Estimated by a model fitted to DFT

wurtzite ZnO [P63mc], empty Zn lattice site directly beside the Li_i defect by surrogate HSE06 -> stabilization energy of the pair in v_Zn(0) + Li_i(+1) → v_Zn–Li_i(+1) 1.16 eV
wurtzite BeO, complex of Li on the Be site and Nb replacing a Be atom by estimated HSE06 -> complex binding energy for total charge 0 0.79 eV
ZnTe, +1 state of In(i), zinc-blende by surrogate r2SCAN -> migration barrier 0.95 eV
β-Si3N4, P_N substitutional defect as a nearest neighbour of one O atom in an interstitial position by surrogate HSE06 -> equilibrium binding energy at the conduction band's bottom -0.18 eV
zinc-blende ZnS, first-neighbour pair formed by La substituting for Zn and an interstitial O atom by estimated HSE06 -> E_B (neutral) 0.87 eV
m-HfO2, W_Hf-W_Hf pair by ML-predicted HSE06 -> binding energy (positive if they attract) (between neutral defects) 0.17 eV
anatase TiO2, Si atom occupying a Ti site paired with Sn replacing a Ti atom by ML-predicted HSE06 (remark: shallow levels aren't counted) -> transition level above valence band (+1/0) 0.67 eV
Cu2O [Pn-3m], complex of the Cl-on-O substitution and As on the Cu sublattice at nearest-neighbour separation by ML-HSE06 (remark: shallow levels aren't counted) -> ε(+1/0) − E_V 1.32 eV
α-quartz SiO2, complex of substitutional I on the O sublattice and an extra, interstitial O atom by ML-HSE06 -> binding energy (positive if they attract) (I_O(+1) + O_i(-1) → I_O–O_i(0)) 2.92 eV
SiGe, ordered as zinc blende (the real alloy is random), interstitial Ta atom in charge state -1 by ML-predicted r2SCAN -> hopping barrier for long-range diffusion 1.96 eV
HfZrO4 [Pc], Se_O substitutional defect directly beside a single La atom replacing Hf, an ordered alloy by ML-predicted HSE06 -> complex binding energy with E_F at the conduction band's bottom 0.19 eV
zinc-blende GaP, Cu substituting for Ga next to a Cl_i interstitial by estimated HSE06 -> binding energy evaluated at the conduction band's bottom -0.34 eV
diamond-cubic Ge, complex of a single Cu interstitial and C occupying one Ge site at nearest-neighbour separation by surrogate HSE06 -> binding energy (positive if they attract) (C_Ge(0) + Cu_i(+1) → C_Ge–Cu_i(+1)) 0.03 eV
HfSiO4, diffusing Ta interstitials in the +3 charge state, zircon-type by ML-predicted r2SCAN -> migration energy 0.63 eV
diamond, complex of a Be_C substitution and a Na interstitial by estimated HSE06 -> binding energy (positive if they attract) (Fermi level at the valence band's top) 1.71 eV
ZB InP, complex of magnesium substituting for indium and molybdenum in place of one indium atom by surrogate HSE06 (remark: shallow levels aren't counted) -> +2/+1 charge-state transition energy above the VBM 0.43 eV
3C-SiC, Ge on Si's site next to O on C's site by surrogate HSE06 -> binding energy with the Fermi level at the valence band's top 0.1 eV
cubic Sc2O3 [Ia-3], one Mo atom in place of a host Sc atom directly beside substitutional Sr on the Sc site by estimated HSE06 (remark: shallow levels aren't counted) -> transition level above valence band (0/-1) 4.52 eV
monoclinic ZrO2 [P21/c], nearest-neighbor pair of interstitial Be and Ta at a Zr site by ML-predicted HSE06 (remark: shallow levels aren't counted) -> +3/+1 level, VBM-referenced 4.02 eV
litharge-type SnO, nearest-neighbour configuration of Mg at a site normally held by Sn and Al at a site normally held by Sn by ML-estimated HSE06 -> binding energy (positive if they attract) (Al_Sn(-1) + Mg_Sn(0) → Al_Sn–Mg_Sn(-1)) 0.29 eV
Ga2O3, Se on interstitial sites [0], β-phase by ML-predicted HSE06 -> activation energy for migration 0.32 eV
bulk 2H-WS2, In on W's site next to interstitial C by ML-predicted HSE06 (remark: shallow levels aren't counted) -> +1/0 ionization level above the VBM 0.09 eV
wurtzite GaN, Mo_Ga–V_Ga pair, q = 0 by ML-predicted HSE06 -> energy barrier for diffusion (excluding formation) 2.92 eV
bixbyite In2O3, nearest-neighbour pair of the Cr_i defect and substitutional Y on the In site by ML-HSE06 (remark: shallow levels aren't counted) -> +3/+2 thermodynamic level (from VBM) 1.36 eV
orthorhombic Si2N2O, nearest-neighbour pair of Be on the Si sublattice and one Co atom in an interstitial position by ML-predicted HSE06 (remark: shallow levels aren't counted) -> -1/-3 level, VBM-referenced 6.48 eV
zinc-blende AlAs, nearest-neighbor pair of the As vacancy and Mo on the Al site by ML-HSE06 -> binding energy of the complex formed via Mo_Al(0) + v_As(+1) → Mo_Al–v_As(+1) 1.25 eV
CdTe, diffusing Mn interstitials, q = +1, zinc-blende by surrogate HSE06 -> migration energy 0.46 eV
Si [Fd-3m], interstitial Cr diffusion, diamond-cubic, charge +1 by estimated r2SCAN -> migration energy 0.79 eV
zinc-blende ZnSe [F-43m], nearest-neighbor pair of a Zr atom occupying a Zn site and Be in place of one Zn atom by ML-HSE06 -> binding energy (positive if they attract) (Be_Zn(0) + Zr_Zn(+2) → Be_Zn–Zr_Zn(+2)) 0.12 eV
α-Al2O3, 1NN complex of one H atom in an interstitial position with an extra Cu atom between lattice sites by ML-HSE06 (remark: shallow levels aren't counted) -> +3/+2 thermodynamic level below the CBM 5.94 eV
bixbyite Y2O3, Ti interstitial with charge +3 by ML-r2SCAN -> energy barrier for diffusion (excluding formation) 1.8 eV
rock-salt MgO, P_O-V_O pair [-1] by ML-HSE06 -> energy barrier for diffusion (excluding formation) 4.94 eV